Rough figures, taken from calculations and perturbed at random

We ran approximate HSE06 on the Sn_{Hf}-Zr_{Hf} associate in monoclinic hafnium(IV) oxide and found that its E(0/-2) - E_VBM is 4.55 eV. We ran approximate HSE06 on Cl on S's site next to F on S's site in 2H-MoS2 (space group P63/mmc) and found that its E(+1/0) - E_VBM is 0.53 eV.